Estimates, from a fitted model

Columns: ML-estimated bulk modulus [GPa]; ML-estimated volume per atom V₀ [Å³]
Ag3Fe2Mo5O16 = 137 12.1
Ba0.04Eu0.96Pd3B0.48 = 129 16.5
Ba₆O₁₇Sb₆ = 125 15.5
Er₀.₉₆Sm₀.₀₄VO₄ = 137 13.2
Ni0.28Zn0.72O = 171 9.9
F₁₂KPd₃Rb₂Rh = 42.0 16.1
C₂Os = 379 9.4
BrP₂ = 12.7 27
Pb₀.₈₆Ge₀.₁₄C (F-43m) = 102 17.9
Eu0.81Tm0.19FeAs2 = 61 20
SnYb₃ = 35.0 32
YbAl4 = 71 20
C₂ErMo = 204 12.6
CaCo₄Sb₁₂ (Im-3) = 92 23
CdSb₂Sn = 47.9 34
N₂OSe₃ = 13.0 20
Al₃Bi₄EuO₁₂ = 107 13.1
In₃Mg₃N₅ = 129 13.3
O₃ScTm = 176 12.1
Sr1.94Si5Ni0.06N8 (Pmn21) = 160 12.1
Zr₆.₂₂Hg₀.₇₃Te₁.₅₃₇₅Se₀.₅₁₂₅ = 105 22
Ho₂In₃N₅ = 144 14.6
DyGd₃H₁₂ = 78 10.1
BLaSi = 103 18.3
Fe₃Ho₄Ir₄O₂₆Ta₃ = 190 11.6
RbGdCo9P6S26 = 35.8 21
GeInPr₃ = 54 30
AlCrFeIr (Im-3m) = 218 13.0
MnO₃Zr = 162 12.0
CsTeF5 = 13.5 19.7
Ag₁₀GaTe₇Tl = 41.6 26
Cs₃SiTe₃ = 12.2 44